ML-DFT-r2SCAN predicts that cubic CuIr2O4 (space group Fd-3m) has a resistivity at 300 K of 134 μΩ cm.
ML-DFT-r2SCAN predicts that cubic CoW2 (space group Fd-3m) has a resistivity at 300 K of 32.6 μΩ cm.
ML-DFT-r2SCAN predicts that tetragonal ZrSe (space group I4_1md) has a resistivity at 300 K of 51 μΩ cm.
ML-DFT-r2SCAN gives CrCu3 (space group Pmmm) a resistivity at 300 K of 13.9 μΩ cm.
ML-DFT-r2SCAN predicts that tetragonal La2Cu3Ti5 (space group P4mm) has a resistivity at 300 K of 76 μΩ cm.
ML-DFT-r2SCAN predicts that Ca2V3In4C5 (space group I4mm) has a resistivity at 300 K of 37.6 μΩ cm.
ML-DFT-r2SCAN gives rhombohedral U4Cu3Ir2Pt12 (space group R3m) a resistivity at 300 K of 71 μΩ cm.
ML-DFT-r2SCAN gives orthorhombic FrGa (space group Cmcm) a resistivity at 300 K of 85 μΩ cm.
ML-DFT-PBEsol predicts that trigonal YZr2N3 (space group P-3m1) has a resistivity at 300 K of 14.4 μΩ cm.
ML-DFT-r2SCAN predicts that orthorhombic Ti3AlC (space group Cmcm) has a resistivity at 300 K of 30.2 μΩ cm.
ML-PBEsol + spin-orbit coupling predicts that hexagonal Sc6CuIn2 (space group P-62m) has a resistivity at 300 K of 72 μΩ cm.
ML-DFT-PBEsol gives monoclinic Ba8SrAu5 (space group C2/m) a resistivity at 300 K of 105 μΩ cm.
ML-DFT-r2SCAN predicts that monoclinic Ca3Ag6Sn2Ge (space group Cm) has a resistivity at 300 K of 40.8 μΩ cm.
ML-DFT-r2SCAN gives hexagonal HfPd3 (space group P6_3/mmc) a resistivity at 300 K of 14.3 μΩ cm.
ML-PBEsol + spin-orbit coupling gives Pd5Te4 (space group P2/c) a resistivity at 300 K of 42.7 μΩ cm.
ML-DFT-r2SCAN predicts that trigonal CuAg3O5 (space group P3m1) has a resistivity at 300 K of 52 μΩ cm.
ML-DFT-PBEsol predicts that cubic YCo13 (space group Fd-3m) has a resistivity at 300 K of 17.5 μΩ cm.
ML-DFT-PBEsol predicts that Ra2YRhO6 (space group Fm-3m) has a resistivity at 300 K of 81 μΩ cm.
ML-DFT-r2SCAN gives tetragonal Al2ZnIn6SiBi10 (space group P-4m2) a resistivity at 300 K of 53 μΩ cm.
ML-DFT-r2SCAN predicts that orthorhombic Ca2AlN (space group Cmcm) has a resistivity at 300 K of 65 μΩ cm.
ML-DFT-r2SCAN gives tetragonal Mg6AuIn (space group P4/mmm) a resistivity at 300 K of 8.0 μΩ cm.
ML-DFT-r2SCAN predicts that trigonal AlTlInN2 (space group P3m1) has a resistivity at 300 K of 21.7 μΩ cm.
ML-DFT-r2SCAN predicts that hexagonal Li4ZnSi (space group P6/mmm) has a resistivity at 300 K of 23.0 μΩ cm.
ML-DFT-PBEsol predicts that tetragonal RhGe2 (space group I4/mmm) has a resistivity at 300 K of 22.8 μΩ cm.